Surrogate-model predictions

Crystal & Functional & Remark & Result \\
\hline
Cmcm InVO4(010) deposited on R3m InGaZnO4(11-20) & ML-predicted r2SCAN+rVV10 & - & work of separation (WoS) 0.7 J/m² \\
Fm-3m Co2MnSi(111) deposited on Fm-3m Au(100) & ML-predicted r2SCAN+rVV10 & - & work of separation (WoS) 3.1 J/m² \\
P6/mmm YGa2(10-11) deposited on R-3m Ca2PI(0001) & ML-predicted r2SCAN+rVV10 & this method failed a lab check: work of separation & work of separation (WoS) 0.3 J/m² \\
Ir(111) on Ta-ended TaN(0001) (ε-TaN structure) & ML-predicted r2SCAN+rVV10 & this method has passed no lab check, and failed one on pairs that react & interfacial cleavage energy 6.7 J/m² \\
Fd-3m PrPt2(110) deposited on Fd-3m MgCu2(110) & ML-predicted r2SCAN+rVV10 & - & work of separation (WoS) 3.1 J/m² \\
Fd-3m PrMg2(111) on P-3m1 SrMg2Bi2(0001) & ML-predicted r2SCAN+rVV10 & this method failed a lab check: work of separation & work of separation (WoS) 1.3 J/m² \\
Fm-3m ScSe(100) deposited on P4/nmm ThOS(001) & ML-predicted r2SCAN+rVV10 & this method failed a lab check: work of separation & work of separation (WoS) 1.5 J/m² \\
Pm-3m PrHg(100) on Fm-3m Xe(111) & ML-predicted r2SCAN+rVV10 & this method failed a lab check: work of separation & work of separation (WoS) 0.4 J/m² \\
R-3m RbSmO2(0001) deposited on Fm-3m ZrO2(111) & ML-predicted r2SCAN+rVV10 & - & work of separation (WoS) 0.4 J/m² \\
Rh(001) on Nb2C(01−11) (anti-CdI2 structure) & ML-predicted r2SCAN+rVV10 & this method has passed no lab check, and failed one on pairs that react & interfacial cleavage energy 4.9 J/m² \\
F-43m InSb(110) deposited on Cmcm BaZnOS(110) & ML-predicted r2SCAN+rVV10 & - & work of separation (WoS) 0.9 J/m² \\
Fm-3m Au(100) deposited on Pm-3m RuAl(111) & ML-predicted r2SCAN+rVV10 & - & work of separation (WoS) 3.3 J/m² \\
I4/mcm Co2B(101) on Pbam Ru5Si3(010) & ML-predicted r2SCAN+rVV10 & - & work of separation (WoS) 4.2 J/m² \\
P6_3/mmc Dy(0001) deposited on Fd-3m SrPd2(111) & ML-predicted r2SCAN+rVV10 & - & work of separation (WoS) 2.4 J/m² \\
Fd-3m LaPt2(100) on Pm-3m PbTiO3(100) & ML-predicted r2SCAN+rVV10 & this method failed a lab check: work of separation & work of separation (WoS) 2 J/m² \\
Fm-3m TiN(100) deposited on P6_3/mmc V2AlC(0001) & ML-predicted r2SCAN+rVV10 & - & work of separation (WoS) 3.2 J/m² \\
Pnma ScAlO3(100) deposited on R-3m B6P(10-11) & ML-predicted r2SCAN+rVV10 & - & work of separation (WoS) 2.4 J/m² \\
P6_3/mmc Ru(10-11) deposited on I4/mmm In(110) & ML-predicted r2SCAN+rVV10 & - & work of separation (WoS) 3 J/m² \\
Pm-3m NdZn(110) on P4/mmm CuAu(110) & ML-predicted r2SCAN+rVV10 & - & work of separation (WoS) 2.8 J/m² \\
I4_1/amd Sn(101) deposited on P4/mmm MnPd(001) & ML-predicted r2SCAN+rVV10 & - & work of separation (WoS) 2.7 J/m² \\
Pm-3m FeNi3(110) deposited on Pm-3m PrCd(100) & ML-predicted r2SCAN+rVV10 & - & work of separation (WoS) 3.8 J/m² \\
Fm-3m Ir(110) deposited on Pbcn V2C(010) & ML-predicted r2SCAN+rVV10 & - & work of separation (WoS) 5.8 J/m² \\
Ni(111) on HfSi(111) (FeB structure) & ML-predicted r2SCAN+rVV10 & this method has passed no lab check, and failed one on pairs that react & interfacial cleavage energy 3.9 J/m² \\
Pnma NiGe(001) deposited on Pnnm FeP2(010) & ML-predicted r2SCAN+rVV10 & this method failed a lab check: work of separation & work of separation (WoS) 2.2 J/m² \\
P6/mmm HfB2(0001) deposited on P-3m1 Ta2C(01-11) & ML-predicted r2SCAN+rVV10 & - & work of separation (WoS) 5 J/m² \\
P63/mcm Sc5Si3(10-10) on Pm-3m BaMoO3(100) & ML-predicted r2SCAN+rVV10 & - & work of separation (WoS) 3.3 J/m² \\
Pm-3m YbPd(110) deposited on R-3m CuAlO2(01-12) & ML-predicted r2SCAN+rVV10 & this method failed a lab check: work of separation & work of separation (WoS) 1.4 J/m² \\
I4/m Ta4N5(100) deposited on P6/mmm FeSn(10-10) & ML-predicted r2SCAN+rVV10 & - & work of separation (WoS) 1.8 J/m² \\
Ta(110)/C40-type TaSi2(11−21) & ML-predicted r2SCAN+rVV10 & this method has passed no lab check, and failed one on pairs that react & interfacial cleavage energy 4.5 J/m² \\
Cmcm ZrSi(010) on I-4 Cu2ZnSnSe4(100) & ML-predicted r2SCAN+rVV10 & this method failed a lab check: work of separation & work of separation (WoS) 1.4 J/m² \\
P6_3/mmc Ru(0001) deposited on P2_1/c Ba2Bi2O5(011) & ML-predicted r2SCAN+rVV10 & this method failed a lab check: work of separation & work of separation (WoS) 1.3 J/m² \\
I4_1/amd MoB(001) deposited on P6_3/mmc Ti3AlC2(0001) & ML-predicted r2SCAN+rVV10 & - & work of separation (WoS) 5.2 J/m² \\